These calculated values have been blurred a little, so none is exact

approximate HSE06 gives the (S_O–K_i) defect complex in α-quartz SiO2 (#154) (remark: S_O–K_i(+2) is lower with its parts further apart; S_O–K_i(+1) is lower with its parts further apart) a transition level above valence band (+2/+1) of 0.58 eV.

approximate HSE06 predicts that the (Al_Ge–As_Ge) defect complex in tetragonal GeO2 (remark: at or just beyond a band edge in HSE06) has a transition level above valence band (0/-2) of 4.07 eV.

approximate HSE06 predicts that the (C_Si–S_C) defect complex in 4H-SiC (remark: C_Si–S_C(+2) can rearrange into a lower defect; C_Si–S_C can rearrange into a lower defect) has a transition level above valence band (+2/+1) of 1.44 eV.

approximate HSE06 gives the (Ca_Y–H_i) defect complex in C-type Y2O3 a transition level above valence band (0/-2) of 3.98 eV.